Rough figures, taken from calculations and perturbed at random

Task: estimate the approximate hybrid DFT (HSE06) result for the complex formed by tellurium on a lattice site and interstitial fluorine (Te_Si–F_i) in diamond cubic Si.
Answer: binding energy (positive if they attract) (Te_Si(+1) + F_i(-1) → Te_Si–F_i(0)) 1.3 eV